# Values estimated by a neural network (not simulated directly)

amorphous Sb44La31Sr18Y7 oxynitride with 15% N / an ML model of a learned potential / density 5.16 g/cm³
single-layer ZrSe2/Ir(110) interface / ML-r2SCAN+rVV10 with HSE06 band edges (remark: this method failed a lab check) / electron barrier 0.48 eV
amorphous Si26Sb7P67 / ML-r2SCAN with HSE06's shift (remark: a learned potential made the glass; this method failed a lab check) / predicted Tauc gap 1.44 eV
Cr3Si/β-Ga2O3(001) interface / ML-r²SCAN / interface energy 2.18 J/m²